Learned estimates of DFT results for known or invented materials (not simulated directly)

1. Al2MoO6 (P42/mnm): ML-DD-r²SCANH with spin-orbit coupling offset of the lowest direct gap above the band gap computed with DD-r²SCANH 0.000 eV
2. Zn2Ge3O8 (P4332): ML-DD-r²SCANH with spin-orbit coupling offset of the lowest direct gap above the band gap computed with DD-r²SCANH 0.031 eV
3. Cd2GeSiP4 (I-4, #82): ML-DD-r²SCANH with spin-orbit coupling offset of the lowest direct gap above the band gap computed with DD-r²SCANH 0.041 eV
4. ZnMg2P2Se6 (P-1, #2): ML-DD-r²SCANH with spin-orbit coupling offset of the lowest direct gap above the band gap computed with DD-r²SCANH 0.130 eV
5. La2NdAlS4O2 (P21): ML-DD-r²SCANH with spin-orbit coupling (remark: 4f levels left out) offset of the lowest direct gap above the band gap computed with DD-r²SCANH 0.010 eV
6. LiTlAg2S3 (C2): ML-DD-r²SCANH with spin-orbit coupling offset of the lowest direct gap above the band gap computed with DD-r²SCANH 0.006 eV
7. BeZnC (F-43m): ML-DD-r²SCANH offset of the lowest direct gap above the band gap computed with DD-r²SCANH 1.245 eV
8. TaNaN2 (R-3m, #166): ML-DD-r²SCANH with spin-orbit coupling offset of the lowest direct gap above the band gap computed with DD-r²SCANH 0.600 eV
9. GeC (P-3m1): ML-DD-r²SCANH offset of the lowest direct gap above the band gap computed with DD-r²SCANH 0.887 eV
10. CdK4O3 (Cc, #9): ML-DD-r²SCANH with spin-orbit coupling offset of the lowest direct gap above the band gap computed with DD-r²SCANH 0.016 eV
11. CdNa2I4 (Cmmm, #65): ML-DD-r²SCANH with spin-orbit coupling offset of the lowest direct gap above the band gap computed with DD-r²SCANH 0.005 eV
12. Si4SeO11 (P21/m, #11): ML-DD-r²SCANH with spin-orbit coupling offset of the lowest direct gap above the band gap computed with DD-r²SCANH 0.021 eV
13. In2ZnSe4 (R-3m, #166): ML-DD-r²SCANH with spin-orbit coupling offset of the lowest direct gap above the band gap computed with DD-r²SCANH 0.002 eV
14. V2HfCaO8 (I-4, #82): ML-DD-r²SCANH offset of the lowest direct gap above the band gap computed with DD-r²SCANH 0.016 eV
15. Cr2SeO6 (Pnma, #62): ML-DD-r²SCANH with spin-orbit coupling offset of the lowest direct gap above the band gap computed with DD-r²SCANH 0.037 eV
16. Ba3Te2S (Immm, #71): ML-DD-r²SCANH with spin-orbit coupling offset of the lowest direct gap above the band gap computed with DD-r²SCANH 0.126 eV
17. Mo2Cr6HfO24 (Pc, #7): ML-DD-r²SCANH with spin-orbit coupling offset of the lowest direct gap above the band gap computed with DD-r²SCANH 0.021 eV
18. MgCu2AsS4 (Pmn21, #31): ML-DD-r²SCANH with spin-orbit coupling offset of the lowest direct gap above the band gap computed with DD-r²SCANH 0.069 eV
19. MgAg2GeSe3S (P1, #1): ML-DD-r²SCANH with spin-orbit coupling offset of the lowest direct gap above the band gap computed with DD-r²SCANH 0.003 eV
20. NaSbInYO4 (P21/m): ML-DD-r²SCANH with spin-orbit coupling offset of the lowest direct gap above the band gap computed with DD-r²SCANH 0.214 eV
21. Sn2La2O7 (P43212, #96): ML-DD-r²SCANH with spin-orbit coupling offset of the lowest direct gap above the band gap computed with DD-r²SCANH 0.022 eV
22. NbCaCsTe4 (I-4, #82): ML-DD-r²SCANH with spin-orbit coupling offset of the lowest direct gap above the band gap computed with DD-r²SCANH 0.015 eV
23. Sc2Ge2O7 (C2/m, #12): ML-DD-r²SCANH offset of the lowest direct gap above the band gap computed with DD-r²SCANH 0.044 eV
24. Zn11Sn2P10 (I-4): ML-DD-r²SCANH with spin-orbit coupling offset of the lowest direct gap above the band gap computed with DD-r²SCANH 0.010 eV